- trigonal CsTl₃Cd₆Te₈ in P3̄m1, no. 164: ML-r2SCAN+rVV10 electron effective mass me* along the c direction 0.60 m0
- monoclinic CuNiOF₂ in Cc, no. 9: ML-r²SCAN magnetisation μ0M 0.003 T